Machine-learning estimates, not calculations

Q: What does estimated r2SCAN+rVV10 give for RuGe (100) [P2₁3] covered by Ni₂Ge (001) [Pnma] (remark: this method failed a lab check: work of separation)?
A: The W_sep is 3.35 J m⁻².

Task: estimate the estimated r2SCAN+rVV10 result for SrTl (100) [Pm3̄m] covered by YbSi₂ (112̄1) [P6/mmm].
Answer: W_sep 1.57 J m⁻²

Q: What does estimated r2SCAN+rVV10 give for Sn (101) [I4₁/amd] covered by Cr₂AlC (0001) [P6₃/mmc]?
A: The W_sep is 3.25 J m⁻².

Task: estimate the estimated r2SCAN+rVV10 result for F-43m GaN(110) on Fm-3m SrF2(110).
Answer: W_sep 0.77 J m⁻²

Q: What does estimated r2SCAN+rVV10 give for P4/mmm NbRu(111) on Cmcm Pd3Te2(010)?
A: The W_sep is 3.45 J m⁻².

Q: What does estimated r2SCAN+rVV10 give for Pnma HfSi(001) on P63/mmc Cr2AlC(0001)?
A: The W_sep is 3.93 J m⁻².

Task: estimate the estimated r2SCAN+rVV10 result for CaZnF₄ (001) [I4₁/a] covered by HfRu (100) [Pm3̄m] (remark: this method failed a lab check: work of separation).
Answer: W_sep 2.47 J m⁻²

Q: What does estimated r2SCAN+rVV10 give for P4/mbm RbAlF4(111) on P42/mnm TiO2(101)?
A: The W_sep is 0.82 J m⁻².

Q: What does estimated r2SCAN+rVV10 give for Immm RbO(001) on P21/c As2S3(010)?
A: The W_sep is 0.37 J m⁻².

Q: What does estimated r2SCAN+rVV10 give for LaCuO₂ (011̄2) [R3̄m] covered by CuS (0001) [P6₃/mmc] (remark: this method failed a lab check: work of separation)?
A: The W_sep is 0.86 J m⁻².

Task: estimate the estimated r2SCAN+rVV10 result for C2/m TaAs2(20-1) on P42/mnm IrO2(110).
Answer: W_sep 1.99 J m⁻²

Task: estimate the estimated r2SCAN+rVV10 result for YAlO₃ (001) covered by Co (0001) (remark: this method failed a lab check: a work of adhesion's change between two substrates).
Answer: W_sep 1.56 J m⁻²

Q: What does estimated r2SCAN+rVV10 give for HfS₃ (001) [P2₁/m] covered by Cu₂O (110) [Pn3̄m]?
A: The W_sep is 0.79 J m⁻².

Q: What does estimated r2SCAN+rVV10 give for ScPdSb (110) [F4̄3m] covered by AgGaTe₂ (110) [I4̄2d]?
A: The W_sep is 1.63 J m⁻².

Q: What does estimated r2SCAN+rVV10 give for Pb₃O₄ (100) [Pbam] covered by MnSb (101̄1) [P6₃/mmc] (remark: this method failed a lab check: work of separation)?
A: The W_sep is 1.63 J m⁻².

Q: What does estimated r2SCAN+rVV10 give for Fm-3m Co(111) on P21/m V2O5(001) (remark: this method failed a lab check: work of separation)?
A: The W_sep is 1.73 J m⁻².

Q: What does estimated r2SCAN+rVV10 give for Fm-3m Pb(111) on I4/mcm Hf2Ge(112)?
A: The W_sep is 2.1 J m⁻².

Task: estimate the estimated r2SCAN+rVV10 result for YMg (110) [Pm3̄m] covered by NbAu₂ (101̄0) [P6/mmm].
Answer: W_sep 3.09 J m⁻²

Q: What does estimated r2SCAN+rVV10 give for Cu (100) [Fm3̄m] covered by ScNi₂ (110) [Fd3̄m]?
A: The W_sep is 3.8 J m⁻².

Q: What does estimated r2SCAN+rVV10 give for GeS (100) [Pnma] covered by InAs (110) [F4̄3m]?
A: The W_sep is 0.34 J m⁻².

Task: estimate the estimated r2SCAN+rVV10 result for MoO₂ (101̄) [P2₁/c] covered by Re (101̄1) [P6₃/mmc].
Answer: W_sep 3.59 J m⁻²

Task: estimate the estimated r2SCAN+rVV10 result for P-3m1 ZrTe2(0001) on I41/amd TbPO4(100) (remark: this method failed a lab check: work of separation).
Answer: W_sep 0.27 J m⁻²

Task: estimate the estimated r2SCAN+rVV10 result for Bi₂Te₂Se (0001) [R3̄m] covered by MgB₂ (101̄1) [P6/mmm] (remark: this method failed a lab check: work of separation).
Answer: W_sep 0.58 J m⁻²

Q: What does estimated r2SCAN+rVV10 give for RuB₂ (110) [Pmmn] covered by ThRh₃ (100) [Pm3̄m]?
A: The W_sep is 4.69 J m⁻².

Task: estimate the estimated r2SCAN+rVV10 result for Sc₃InN (100) [Pm3̄m] covered by NiSi₂ (111) [Fm3̄m].
Answer: W_sep 2.77 J m⁻²

Q: What does estimated r2SCAN+rVV10 give for Cu₂ZnSiTe₄ (110) [I4̄2m] covered by InGaAs₂ (112) [P4̄m2] [zincblende (110)]?
A: The W_sep is 0.74 J m⁻².

Task: estimate the estimated r2SCAN+rVV10 result for Fd-3m YPt2(111) on P6/mmm ThNi2(10-11).
Answer: W_sep 3.26 J m⁻²

Q: What does estimated r2SCAN+rVV10 give for TaN (101̄0) [P6̄m2] covered by TiC (100) [Fm3̄m]?
A: The W_sep is 0.97 J m⁻².

Task: estimate the estimated r2SCAN+rVV10 result for NdZn (110) [Pm3̄m] covered by ZrB₁₂ (110) [Fm3̄m].
Answer: W_sep 3.4 J m⁻²

Task: estimate the estimated r2SCAN+rVV10 result for Cs₂HgO₂ (001) [I4/mmm] covered by YSe (100) [Fm3̄m] (remark: this method failed a lab check: work of separation).
Answer: W_sep 0.3 J m⁻²

Task: estimate the estimated r2SCAN+rVV10 result for Sr (0001) [P6₃/mmc] covered by TiTc (111) [Pm3̄m].
Answer: W_sep 2.44 J m⁻²

Task: estimate the estimated r2SCAN+rVV10 result for LuMg (110) [Pm3̄m] covered by Ru₂Si (100) [Pnma].
Answer: W_sep 4.32 J m⁻²